Machine-learning estimates, not calculations

Ccce AuSn4(010) on Fm-3m TbAs(100) by ML-predicted r²SCAN+rVV10 => work of separation 0.85 J/m²
Nb4O5(100) grown on SiGe(110) by ML-predicted r²SCAN+rVV10 (remark: this method failed a lab check: work of separation) => work of separation 2.7 J/m²
LaMg3(110) grown on RbAlF4(001) by ML-predicted r²SCAN+rVV10 (remark: this method failed a lab check: work of separation) => work of separation 0.29 J/m²
Ni(110) grown on NiSi(001) by ML-predicted r²SCAN+rVV10 => work of separation 4.51 J/m²
TiRu(111) grown on MoN(11-20) by ML-predicted r²SCAN+rVV10 => work of separation 4.03 J/m²
WSi2(001) grown on Ta2C(0001) by ML-predicted r²SCAN+rVV10 => work of separation 4.91 J/m²
SrCaSi(001) grown on As2Te3(001) by ML-predicted r²SCAN+rVV10 => work of separation 1.49 J/m²
ThN(100) grown on YNi2(111) by ML-predicted r²SCAN+rVV10 => work of separation 2.23 J/m²
CoPt(001) grown on CaF2(111) by ML-predicted r²SCAN+rVV10 (remark: this method failed a lab check: work of separation) => work of separation 0.58 J/m²
Bi2O3(−101)/Na(110) interface by ML-predicted r²SCAN+rVV10 (remark: this method failed a lab check: a work of adhesion's change between two substrates) => work of separation 0.77 J/m²
Cu(110) grown on Ag3Sn(100) by ML-predicted r²SCAN+rVV10 => work of separation 2.47 J/m²
Cr2AlC(0001) grown on Ni3Si(100) by ML-predicted r²SCAN+rVV10 => work of separation 5.7 J/m²
TbAs(100) grown on Cu3Sn(001) by ML-predicted r²SCAN+rVV10 => work of separation 1.16 J/m²
LiTaO3(11−20)/Ir(001) interface by ML-predicted r²SCAN+rVV10 (remark: this method failed a lab check: a work of adhesion's change between two substrates) => work of separation 1.75 J/m²
P-3m1 Ta2C(0001) on P-62m CaAgAs(10-10) by ML-predicted r²SCAN+rVV10 (remark: this method failed a lab check: work of separation) => work of separation 3.15 J/m²
TaNi2(001) grown on Cs2PbCl6(100) by ML-predicted r²SCAN+rVV10 (remark: this method failed a lab check: work of separation) => work of separation 0.6 J/m²
Fm-3m MgS(100) on P-3m1 Tm2O2S(01-11) by ML-predicted r²SCAN+rVV10 => work of separation 1 J/m²
P4/nmm TaMoN(001) on Fd-3m C(111) by ML-predicted r²SCAN+rVV10 (remark: this method failed a lab check: work of separation) => work of separation 3.68 J/m²
Sc3InN(100) grown on Lu(10-10) by ML-predicted r²SCAN+rVV10 => work of separation 2.35 J/m²
InBi(102) grown on MgB2(10-10) by ML-predicted r²SCAN+rVV10 => work of separation 1.25 J/m²
Rh(111) grown on ScPt3(111) by ML-predicted r²SCAN+rVV10 => work of separation 4.22 J/m²
Si(110) grown on BaSrTi2O6(100) [perovskite (110)] by ML-predicted r²SCAN+rVV10 => work of separation 1.77 J/m²
MoGe2(001) grown on KAuO2(011) by ML-predicted r²SCAN+rVV10 (remark: this method failed a lab check: work of separation) => work of separation 1.8 J/m²
P4/mmm NbIr(110) on Fm-3m Co(110) by ML-predicted r²SCAN+rVV10 => work of separation 4.6 J/m²
Zr(0001) grown on V3B2(100) by ML-predicted r²SCAN+rVV10 => work of separation 5.06 J/m²
LiPd(0001) grown on Sr4As2O(101) by ML-predicted r²SCAN+rVV10 (remark: this method failed a lab check: work of separation) => work of separation 1.42 J/m²
IrO2(110) grown on BaPd(111) by ML-predicted r²SCAN+rVV10 => work of separation 2.6 J/m²
zinc blende-type SiC(110)/CuPd(110) interface by ML-predicted r²SCAN+rVV10 (remark: this method failed its lab check) => work of separation 3.25 J/m²
K(100) grown on triclinic HfZrO4(001) [baddeleyite (001)] by ML-predicted r²SCAN+rVV10 (remark: this method failed a lab check: work of separation) => work of separation 0.66 J/m²
SmRh(110) grown on tetragonal ZrO2(101) by ML-predicted r²SCAN+rVV10 (remark: this method failed a lab check: work of separation) => work of separation 1.63 J/m²
V5Si3(110) grown on CrO2(100) by ML-predicted r²SCAN+rVV10 => work of separation 3.63 J/m²
Ni3N(0001) grown on VIr3(100) by ML-predicted r²SCAN+rVV10 => work of separation 5.61 J/m²